At the ML-r²SCAN level, tetragonal PbCd7Be8O16 (I-4) shows a mean electron effective mass of 0.47 electron masses.